Machine-learning estimates, not calculations

ML-predicted HSE06 predicts that a vacancy of O next to interstitial Mn in θ-Al2O3 in C2/m (remark: shallow levels aren't counted) has a (+4/+3) charge transition level below the CBM of 4.83 eV. ML-HSE06 predicts that a defect pair of vanadium in an interstitial position and a substitutional barium impurity at the gallium site in InGaZnO4 in P2/m, no. 10 (an ordered alloy) (remark: shallow levels aren't counted) has a (+1/0) charge transition level below the CBM of 0.16 eV.